Machine-learning estimates for materials that may not exist (not simulated directly)

At the ML-r2SCAN+rVV10 with HSE06 band edges level, P42/mnm CoF2(100) on I41/amd Mg2NF(101) shows a valence-band offset (CoF₂ minus Mg₂NF) of -1.42 eV.

According to ML-r2SCAN+rVV10 with HSE06 band edges, LaN(100) deposited on Cu₃VS₄(110) has a valence-band offset (LaN minus Cu₃VS₄) of 0.78 eV.

According to ML-r2SCAN+rVV10 with HSE06 band edges, I4/mcm CsN3(112) on F-43m TaRuSb(110) has a valence-band offset (CsN₃ minus TaRuSb) of -3.32 eV.

At the ML-r2SCAN+rVV10 with HSE06 band edges level, SrZn₂As₂(0001) deposited on Si(111) shows a valence-band offset (SrZn₂As₂ minus Si) of 0.12 eV.

At the ML-r2SCAN+rVV10 with HSE06 band edges level, LiOH(001) deposited on Sr₂SnS₄(100) shows a valence-band offset (LiOH minus Sr₂SnS₄) of -1.52 eV.

At the ML-r2SCAN+rVV10 with HSE06 band edges level, P42/mnm TiO2(110) on P-4m2 CdZnTe2(100) [zincblende (110)] shows a valence-band offset (TiO₂ minus CdZnTe₂) of -2.68 eV.

According to ML-r2SCAN+rVV10 with HSE06 band edges, Fm-3m CdF2(110) on Pnnm FeSe2(001), fit 3 has a valence-band offset (CdF₂ minus FeSe₂) of -4.10 eV.

According to ML-r2SCAN+rVV10 with HSE06 band edges, Li₂O(111) deposited on hexagonal CdS(101̄0) has a valence-band offset (Li₂O minus CdS) of -0.27 eV.

According to ML-r2SCAN+rVV10 with HSE06 band edges, orthorhombic BaTiO₃(100) deposited on As₂Te₃(001) has a valence-band offset (BaTiO₃ minus As₂Te₃) of -2.44 eV.

According to ML-r2SCAN+rVV10 with HSE06 band edges, Pnnm CaBr2(110) on Pna21 ZnSiN2(100) has a valence-band offset (CaBr₂ minus ZnSiN₂) of -0.34 eV.

At the ML-r2SCAN+rVV10 with HSE06 band edges level, SrHfO₃(010) deposited on Ca₂GeO₄(101) shows a valence-band offset (SrHfO₃ minus Ca₂GeO₄) of 0.42 eV.

At the ML-r2SCAN+rVV10 with HSE06 band edges level, Ba₂SnO₄(001) deposited on CuGaSe₂(110) shows a valence-band offset (Ba₂SnO₄ minus CuGaSe₂) of -1.73 eV.

According to ML-r2SCAN+rVV10 with HSE06 band edges, GaSe(0001) [P6₃/mmc] deposited on Ga₂AsP(100) [zincblende (110)] has a valence-band offset (GaSe minus Ga₂AsP) of -0.24 eV.

According to ML-r2SCAN+rVV10 with HSE06 band edges, ZnGa₂S₄(100) deposited on SrO(100) has a valence-band offset (ZnGa₂S₄ minus SrO) of -2.23 eV.

At the ML-r2SCAN+rVV10 with HSE06 band edges level, F-43m AlP(110) on P63/mmc GaSe(0001) shows a valence-band offset (AlP minus GaSe) of -0.73 eV.

At the ML-r2SCAN+rVV10 with HSE06 band edges level, R-3 CaSnO3(01-12) on Cm AlGa3N4(010) [wurtzite (11-20)] shows a valence-band offset (CaSnO₃ minus AlGa₃N₄) of -1.84 eV.

According to ML-r2SCAN+rVV10 with HSE06 band edges, InTaO₄(111̄) deposited on KNbO₃(100) has a valence-band offset (InTaO₄ minus KNbO₃) of -0.40 eV.

At the ML-r2SCAN+rVV10 with HSE06 band edges level, LiH(100) deposited on KHoS₂(0001) (remark: 4f levels left out) shows a valence-band offset (LiH minus KHoS₂) of -2.57 eV.

According to ML-r2SCAN+rVV10 with HSE06 band edges, Ag₂BaS₂(0001) deposited on AlGaAs₂(112) [zincblende (110)] has a valence-band offset (Ag₂BaS₂ minus AlGaAs₂) of -0.47 eV.

According to ML-r2SCAN+rVV10 with HSE06 band edges, tetragonal BaTiO₃(100) deposited on CuGaS₂(103) has a valence-band offset (BaTiO₃ minus CuGaS₂) of -1.39 eV.

According to ML-r2SCAN+rVV10 with HSE06 band edges, Ge₂Sb₂Te₅(0001) deposited on CsO(011) has a valence-band offset (Ge₂Sb₂Te₅ minus CsO) of 0.35 eV.

At the ML-r2SCAN+rVV10 with HSE06 band edges level, Fm-3m HgF2(100) on Pm-3m SrTiO3(100) shows a valence-band offset (HgF₂ minus SrTiO₃) of -0.96 eV.

At the ML-r2SCAN+rVV10 with HSE06 band edges level, I4/mmm XeF2(110) on P-3m1 MgBe2N2(0001) shows a valence-band offset (XeF₂ minus MgBe₂N₂) of -2.01 eV.

At the ML-r2SCAN+rVV10 with HSE06 band edges level, MgF₂(100) deposited on rhombohedral BaTiO₃(112̄0) shows a valence-band offset (MgF₂ minus BaTiO₃) of -3.15 eV.